Predictions of a model fitted to DFT for materials that may not exist.

When a (110)-oriented surface of Pd3InAs3 in Pca21 is calculated with ML-r²SCAN+rVV10, the surface energy is 0.97 J/m2.
We ran ML-r²SCAN on Hf3Fe2Ga7 in R-3m and found that its plasma frequency is 2.37 eV.